Machine-learning estimates for real and hypothetical materials

Calculations on AlN(0001) contacted by PtGe2 with ML-r²SCAN yield a specific interfacial energy of 1.79 J/m^2. With ML-r²SCAN, we obtain for ZnS(110) contacted by K a specific interfacial energy of -1.66 J/m^2. With ML-r²SCAN, we obtain for ZnTe(001) contacted by Pt2Ga3 a specific interfacial energy of 0.80 J/m^2. Calculations on ZnTe(110) contacted by Re2P with ML-r²SCAN yield a specific interfacial energy of 1.60 J/m^2.